Estimates for ideal, clean interfaces

IrAs₃(110) (Im-3)/Ba₂BiSbO₆(11-20) (R-3) by estimated r²SCAN+rVV10 => work of separation 0.9 J m-2
PtGe₂(110) (Pnnm)/Li₂CeP₂(10-11) (P-3m1) by estimated r²SCAN+rVV10 (remark: this method failed a lab check: work of separation) => work of separation 1 J m-2
P-6m2 NbN(10-10) on Fm-3m GeTe(110) by estimated r²SCAN+rVV10 (remark: this method failed a lab check: work of separation) => work of separation 0.6 J m-2
Pd(111)/Ti-terminated Ti₂SC(0001) stack by estimated r²SCAN+rVV10 (remark: this method has passed no lab check, and failed one on pairs that react) => work of separation 5.5 J m-2
PtSb(10-10) (P6₃/mmc)/PbSe(111) (Fm-3m) by estimated r²SCAN+rVV10 (remark: this method failed a lab check: work of separation) => work of separation 0.5 J m-2
Fe(110) on LaInO3(001) (orthorhombic perovskite structure) by estimated r²SCAN+rVV10 (remark: this method failed a lab check: a work of adhesion's change between two substrates) => work of separation 2.2 J m-2
Ni₂In₃(10-10) (P-3m1)/Cr₃C(001) (Pnma) by estimated r²SCAN+rVV10 => work of separation 3.8 J m-2
Ga₄GeO₈(201) (C2/m)/Ge(100) (Fd-3m) by estimated r²SCAN+rVV10 => work of separation 1.2 J m-2
Nb₃Au(100) (Pm-3n)/TiRu(110) (Pm-3m) by estimated r²SCAN+rVV10 => work of separation 4.4 J m-2
TbAs(100) (Fm-3m)/Co(0001) (P6₃/mmc) by estimated r²SCAN+rVV10 => work of separation 2.4 J m-2
ThN(111) (Fm-3m)/Pd₃Sn(111) (Pm-3m) by estimated r²SCAN+rVV10 => work of separation 3.6 J m-2
W(110) (Pm-3n)/BaBiO₃(10-1) (C2/m) by estimated r²SCAN+rVV10 (remark: this method failed a lab check: work of separation) => work of separation 3.7 J m-2